Estimates for ideal, clean interfaces

estimated r2SCAN+rVV10 run on Pt₃Sn (111)/Ti-ended 312 MAX-type Ti₃SiC₂ (0001) (remark: this method has passed no lab check, and failed one on pairs that react) finished: work of separation W_sep = 5.01 J/m^2
estimated r2SCAN+rVV10 run on Cmc21 MoP2(010) on Fm-3m Co(100) finished: work of separation W_sep = 3.02 J/m^2